{"compound": "YScNiCu", "space_group": "F-43m", "system": "(100) surface", "method": "ML-r2SCAN", "work function Φ [eV]": 3.7}